Values estimated by a neural network for known or invented materials (not first-principles results).

Formula, Symmetry, Method, Result
Sn2Ag3Zn, No. 99, ML-r²SCAN, universal anisotropy 2.75
FrBiS2, No. 166, ML-r2SCAN+rVV10 shifted to the HSE06 gap, refractive index for 589 nm light polarised normal to the c axis 3.21